Surrogate-model predictions

| formula | functional | remark | work of separation [J/m²] |
|---|---|---|---|
| I41md TaP(001) on Fd-3m C(110) | estimated r2SCAN+rVV10 | this method failed a lab check: work of separation | 5.99 |
| orthorhombic MgGeN₂ (010) covered by rhombohedral LaAlO₃ (011̄2) | estimated r2SCAN+rVV10 | - | 1.75 |
| monoclinic Ta₆S (101̄) covered by cubic ZrB₁₂ (100) | estimated r2SCAN+rVV10 | - | 4.36 |
| Pm-3m YbPd(111) on Fd-3m C(111) | estimated r2SCAN+rVV10 | this method failed a lab check: work of separation | 3.44 |
| orthorhombic CaSc₂O₄ (100) covered by hexagonal NiSb (101̄1) | estimated r2SCAN+rVV10 | this method failed a lab check: work of separation | 1.11 |
| I4/mmm In(101) on Im-3m Fe(100) | estimated r2SCAN+rVV10 | - | 2.76 |
| tetragonal Mg₂NF (001) covered by hexagonal Ti (0001) | estimated r2SCAN+rVV10 | this method failed a lab check: work of separation | 2 |
| tetragonal BiOF (001) covered by cubic LiI (100) | estimated r2SCAN+rVV10 | - | 0.45 |
| Pm-3m Cu3Au(111) on Im-3m Nb(110) | estimated r2SCAN+rVV10 | - | 3.69 |
| tetragonal Hf₃Te₂ (001) covered by cubic ScSb (100) | estimated r2SCAN+rVV10 | - | 0.34 |
| monoclinic LuTaO₄ (010) covered by tetragonal CaMoO₄ (112) | estimated r2SCAN+rVV10 | - | 1.06 |
| tetragonal LaCuOS (001) covered by hexagonal SrP (101̄0) | estimated r2SCAN+rVV10 | - | 1.8 |
| hexagonal BeO (101̄0) covered by trigonal CaSb₂O₆ (112̄0) | estimated r2SCAN+rVV10 | - | 1.56 |
| cubic Rb₃AuO (110) covered by cubic ZrIr₃ (100) | estimated r2SCAN+rVV10 | this method failed a lab check: work of separation | 0.71 |
| orthorhombic Ag₂BaSnSe₄ (010) covered by cubic GeTe (111) | estimated r2SCAN+rVV10 | - | 0.47 |
| rhombohedral B₆As (0001) covered by hexagonal SrPd₅ (0001) | estimated r2SCAN+rVV10 | this method failed a lab check: work of separation | 3.83 |
| cubic LaTe (100) covered by tetragonal MnPt (001) | estimated r2SCAN+rVV10 | - | 2.02 |
| hexagonal La (0001) covered by hexagonal LaGa₂ (101̄1) | estimated r2SCAN+rVV10 | - | 1.95 |
| Im-3m Mo(110) on P21/m Ir4Si5(100) | estimated r2SCAN+rVV10 | - | 3.66 |
| Fm-3m ZrB12(100) on I4/m Hf5Te4(100) | estimated r2SCAN+rVV10 | - | 1.39 |
| trigonal Ta₂N (112̄1̄) covered by tetragonal CrO₂ (100) | estimated r2SCAN+rVV10 | - | 3.24 |
| P21/m PbTi3O7(100) on Fm-3m CdF2(110) | estimated r2SCAN+rVV10 | - | 1.23 |
| hexagonal Ti₃AlC₂ (0001) covered by trigonal PtTe₂ (0001) | estimated r2SCAN+rVV10 | - | 2.54 |
| cubic Pd (111) covered by trigonal PtSe₂ (0001) | estimated r2SCAN+rVV10 | - | 1.79 |